Estimated by a model fitted to DFT

CuAu3(100)/Ba2OTe(001) junction | ML-estimated r2SCAN+rVV10 (remark: this method failed a lab check: work of separation) | ideal work of separation (W_sep) 0.89 J m⁻²
Mo(100)/ZrH2(101) junction | ML-estimated r2SCAN+rVV10 | ideal work of separation (W_sep) 3.38 J m⁻²